Machine-learning estimates, not calculations

estimated r2SCAN+rVV10 predicts that the ScAs(100) [Fm-3m]/Mo(111) [Im-3m] interface has a work of separation W_sep of 2.5 J m-2. estimated r2SCAN+rVV10 predicts that the Li3Sb(100) [Fm-3m]/AlTaO4(010) [Pbcn] interface has a work of separation W_sep of 1.6 J m-2. estimated r2SCAN+rVV10 predicts that the Co(10-10) [P6_3/mmc]/YSi2(103) [I4_1/amd] interface has a work of separation W_sep of 3.2 J m-2. estimated r2SCAN+rVV10 gives the Zr2Ni(110) [I4/mcm]/RhSi(110) [P2_13] interface a work of separation W_sep of 4.1 J m-2. estimated r2SCAN+rVV10 predicts that the CdGeAs2(110) [I-42d]/K2Te(110) [Fm-3m] interface has a work of separation W_sep of 0.5 J m-2. estimated r2SCAN+rVV10 gives the Ta2C(01-11) [P-3m1]/YScO3(100) [Pnma] interface (remark: this method failed a lab check: work of separation) a work of separation W_sep of 2 J m-2. estimated r2SCAN+rVV10 gives the ThRh3(111) [Pm-3m]/Sn(101) [I4_1/amd] interface a work of separation W_sep of 3.1 J m-2. estimated r2SCAN+rVV10 predicts that the Pd(111) [Fm-3m]/GaAs(100) [F-43m] interface (remark: this method failed a lab check: work of separation) has a work of separation W_sep of 3 J m-2. estimated r2SCAN+rVV10 predicts that Fd-3m YNi2(110) on I41/a CaZnF4(001) (remark: this method failed a lab check: work of separation) has a work of separation W_sep of 1.9 J m-2. estimated r2SCAN+rVV10 gives the LiZnP(110) [F-43m]/Mg2Si(111) [Fm-3m] interface a work of separation W_sep of 0.9 J m-2. estimated r2SCAN+rVV10 predicts that the NbN(100) [Fm-3m]/Rh2S3(001) [Pbcn] interface (remark: this method failed a lab check: work of separation) has a work of separation W_sep of 1.7 J m-2. estimated r2SCAN+rVV10 gives the interface between Pt(111) and anti-CdI2-type Nb2C(0001) (remark: this method has passed no lab check, and failed one on pairs that react) a work of separation W_sep of 6 J m-2.